Estimates, from a fitted model

ML-estimated C_13 [GPa]
Fe4C3O10 | 81
Ta₀.₉₂Nb₀.₀₈ | 167
MoPt2O6 | 188
Tb₂HgBr₇ | 14.5
SrZn(SiO₃)₂ (No. 148) | 66
TaOs₀.₀₉₂₇N₀.₈₃₄₃ | 206
RbZnBr₃ | 8.5
TiB₁.₉₄C₀.₀₃ | 99